* amorphous Ba75In16Sn9 oxide: ML-r²SCAN+rVV10 (remark: a learned potential made the glass) Young modulus 46 GPa
* AgMg (110) coating on CaO (001) (rock salt structure): ML-r²SCAN+rVV10 (remark: this method failed a lab check) work of separation 0.7 J/m²
* Pb0.5Sr0.5SnO3/Ba0.5Sr0.5Hf0.75Ti0.25O3 heterojunction, (001) orientation, at the in-plane lattice constant of PbZr0.5Ti0.5O3: an ML model of a dielectric-dependent hybrid + spin-orbit coupling (remark: this method failed a lab check) valence-band edge of Sr0.5Pb0.5SnO3 above that of Ba0.5Sr0.5Hf0.75Ti0.25O3 0.7 eV
* GaAs/Sn0.0625Si0.9375 heterojunction, (110) orientation, at the in-plane lattice constant of Ge: ML-HSE06 + spin-orbit coupling (remark: this method failed a lab check) valence-band edge of GaAs above that of Si0.9375Sn0.0625 0.0 eV